A fitted model's guesses for known or invented materials:

InP/In0.5625Ga0.4375As0.625P0.375 interface, pseudomorphic on InAs(001)
functional: ML-HSE06 + SOC
remark: this method failed a lab check
ΔEc (In0.5625Ga0.4375As0.625P0.375 relative to InP): -0.21 eV

SiSn (Sn content 3.125%)/Al0.3125Ga0.6875As0.875P0.125 interface, pseudomorphic on Al0.4375Ga0.5625P(001)
functional: ML-HSE06 + SOC
remark: this method failed a lab check
ΔEc (Al0.3125Ga0.6875As0.875P0.125 relative to Si0.96875Sn0.03125): 0.47 eV

GeSn (Sn content 6.25%)/SiGe (Ge content 59.375%) interface, pseudomorphic on Sn(110)
functional: ML-HSE06 + SOC
remark: this method failed a lab check
ΔEc (Si0.40625Ge0.59375 relative to Ge0.9375Sn0.0625): 0.13 eV

Si0.8125Ge0.125Sn0.0625/Si0.25Ge0.75 on Si0.75Ge0.25(110)
functional: ML-HSE06 + SOC
remark: this method failed a lab check
ΔEc (Si0.25Ge0.75 relative to Si0.8125Ge0.125Sn0.0625): 0.22 eV